Estimates for ideal, clean interfaces

scandium monogermanide (001)/YCu5(10-10) was studied in ML-predicted r2SCAN+rVV10, where its work of separation equals 2.42 J/m².